Machine-learning estimates, not calculations

HfO2 (space group No. 14), interstitial iron diffusion, monoclinic, q = +3 by estimated DFT (r2SCAN) -> migration barrier 3.33 eV
2H-WSe2, N_Se–Zr_W by ML-hybrid DFT (HSE06) -> pairing energy (positive = bound) for (N_Se-Zr_W)^0 formed from N_Se^0 + Zr_W^0 0.47 eV